R-3m NaTmS2(10-14) on P21 Te2O5(001) by ML-r2SCAN+rVV10 with HSE06 band edges (remark: 4f levels left out) → hole barrier from the film into the substrate 2.18 eV
Au [I41/amd], dilute Ag solute by ML-r2SCAN meta-GGA → solution enthalpy referenced to the pure solute element -0.17 eV
Y3MgCu4 [Im-3m], (211) surface by ML-r2SCAN meta-GGA → vacuum work function 3.14 eV
Ra4Ca2Ti9Ge4N5 [Amm2] by ML-HSE06 hybrid DFT → estimated E_gap 0.00 eV
PrBi2O4Cl [P4/mmm] by ML-r2SCAN meta-GGA → static k value 30.6
Ba5Bi2O11(001) [No. 5] by ML-r2SCAN meta-GGA → ionization energy 3.40 eV
R-3m Ca2PI(10-14) covered by R-3m RbSmSe2(10-14) by ML-r2SCAN+rVV10 (remark: this method failed a lab check) → ideal work of separation (W_sep) 0.74 J m-2
Y2CoIn [P4/mmm] by ML-r2SCAN meta-GGA → E_form -0.39 eV/atom